Neural-network predictions (not simulated directly)

crystal	symmetry	functional	calculated density [g/cm³]
ZnTiO3	Cc	ML-r2SCAN	4.97